formula; method; remark; result
I4/mmm Ba₄As₂O(001) deposited on P4/nmm NdOCl(001); ML-r2SCAN+rVV10 with HSE06 band edges; 4f levels left out; valence band offset (Ba₄As₂O relative to NdOCl) 4.4 eV
I4₁/amd HfSiO₄(100) deposited on Pnma SrSnO₃(010), lattice match 4; ML-r2SCAN+rVV10 with HSE06 band edges; -; valence band offset (HfSiO₄ relative to SrSnO₃) -0.6 eV
P6₃/mmc GaS(0001) deposited on P4₂/nmc HfO₂(001), lattice match 2; ML-r2SCAN+rVV10 with HSE06 band edges; -; valence band offset (GaS relative to HfO₂) 2.9 eV
P2₁3 RuGe(100) deposited on Fm3̄m CeO₂(111); ML-r2SCAN+rVV10 with HSE06 band edges; -; valence band offset (RuGe relative to CeO₂) 2.3 eV
P-4m2 InGaP2(112) [zincblende (110)] on I41/a CaMoO4(001); ML-r2SCAN+rVV10 with HSE06 band edges; -; valence band offset (InGaP₂ relative to CaMoO₄) 3.5 eV
P31c Si₃N₄(101̄0) deposited on Pca2₁ HfO₂(110); ML-r2SCAN+rVV10 with HSE06 band edges; -; valence band offset (Si₃N₄ relative to HfO₂) 2.0 eV
I4₁/a BaMoO₄(001) deposited on Cmce P(010); ML-r2SCAN+rVV10 with HSE06 band edges; -; valence band offset (BaMoO₄ relative to P) -3.5 eV
Pnma CaSnO3(100) on I41/a SrMoO4(112); ML-r2SCAN+rVV10 with HSE06 band edges; -; valence band offset (CaSnO₃ relative to SrMoO₄) 0.5 eV
Pnma Sb₂S₃(100) deposited on Pn3̄m Cu₂O(111); ML-r2SCAN+rVV10 with HSE06 band edges; -; valence band offset (Sb₂S₃ relative to Cu₂O) -0.7 eV
Pnma SrCO₃(001) deposited on Pm3̄m SrTiO₃(100); ML-r2SCAN+rVV10 with HSE06 band edges; -; valence band offset (SrCO₃ relative to SrTiO₃) -0.8 eV
Fm3̄m NaH(100) deposited on Pnma BaCu₂S₂(100); ML-r2SCAN+rVV10 with HSE06 band edges; -; valence band offset (NaH relative to BaCu₂S₂) -1.5 eV
Fm3̄m CeO₂(110) deposited on C2/c SrSiO₃(101̄); ML-r2SCAN+rVV10 with HSE06 band edges; -; valence band offset (CeO₂ relative to SrSiO₃) 0.9 eV
Pm3̄m Na₃OCl(110) deposited on Fm3̄m Li₂S(110); ML-r2SCAN+rVV10 with HSE06 band edges; -; valence band offset (Na₃OCl relative to Li₂S) 0.0 eV
R3m MoS2(0001) on R-3c NaNO3(10-11); ML-r2SCAN+rVV10 with HSE06 band edges; -; valence band offset (MoS₂ relative to NaNO₃) 2.2 eV
R3m MoS₂(0001) deposited on P6₃22 BaAl₂O₄(0001); ML-r2SCAN+rVV10 with HSE06 band edges; -; valence band offset (MoS₂ relative to BaAl₂O₄) 1.0 eV
I4̄2m Cu₂HgSiTe₄(110) deposited on I4̄2d CuInSe₂(101); ML-r2SCAN+rVV10 with HSE06 band edges; -; valence band offset (Cu₂HgSiTe₄ relative to CuInSe₂) 0.3 eV
P3̄m1 SnS₂(0001) deposited on I4₁/a BaMoO₄(001); ML-r2SCAN+rVV10 with HSE06 band edges; -; valence band offset (SnS₂ relative to BaMoO₄) 0.6 eV
I4/mmm OsAl₂(001) deposited on P2₁/c As₂Se₃(010); ML-r2SCAN+rVV10 with HSE06 band edges; -; valence band offset (OsAl₂ relative to As₂Se₃) 0.3 eV
P-1 CaGe2O5(10-1) on Pnna GeAsSe(001); ML-r2SCAN+rVV10 with HSE06 band edges; -; valence band offset (CaGe₂O₅ relative to GeAsSe) -1.4 eV
Fd3̄m Ge(100) deposited on R3̄m CuCrO₂(11̄02); ML-r2SCAN+rVV10 with HSE06 band edges; -; valence band offset (Ge relative to CuCrO₂) 1.6 eV
P4̄2m AgIn₅Se₈(001) deposited on Pnma YScO₃(100); ML-r2SCAN+rVV10 with HSE06 band edges; -; valence band offset (AgIn₅Se₈ relative to YScO₃) 1.3 eV
C2/c SrSiO₃(101̄) deposited on I4₁/amd ScVO₄(100); ML-r2SCAN+rVV10 with HSE06 band edges; -; valence band offset (SrSiO₃ relative to ScVO₄) -0.2 eV
P4̄3m Cu₃NbS₄(100) deposited on P4₂/mnm NiF₂(100); ML-r2SCAN+rVV10 with HSE06 band edges; -; valence band offset (Cu₃NbS₄ relative to NiF₂) 3.1 eV
F4̄3m AlSb(100) deposited on P3̄m1 BaMg₂As₂(0001); ML-r2SCAN+rVV10 with HSE06 band edges; -; valence band offset (AlSb relative to BaMg₂As₂) 0.6 eV